ML estimates

When La4RuRh2 (No. 12) is calculated with ML-r2SCAN, the K_0 is 55 GPa.
We ran ML-r2SCAN on HfZrSn4 (No. 38) and found that its K_0 is 90 GPa.
When Ca2TiYN4 (No. 10) is calculated with ML-r2SCAN, the K_0 is 149 GPa.
We ran ML-r2SCAN+rVV10 on CsPd2Se2 (No. 139) and found that its K_0 is 39.8 GPa.